Every entry in this file is a machine-learned estimate of what the listed functional would return, not a calculated or measured result. Some random noise has been added.

The entry for Zr at a site normally held by Ga with P at a site normally held by Sb as its nearest neighbour in zinc-blende GaSb records the estimated HSE06 pairing energy (isolated neutral defects minus neutral pair, positive if bound) as 0.8 eV.
Our estimated HSE06 estimate of the neutral-state binding energy for one Te atom in place of a host Se atom directly beside one Cu atom in an interstitial position in bulk 2H-WSe2 is 0.0 eV.
In the estimated HSE06 description of SnO with a single Ge atom replacing Sn sitting right next to a single vanadium interstitial, the neutral-state binding energy is -0.7 eV.
Result for interstitial Ta directly beside substitutional Cd on the B site in zinc-blende BAs, estimated HSE06 level, neutral-pair binding energy: 1.67 eV.
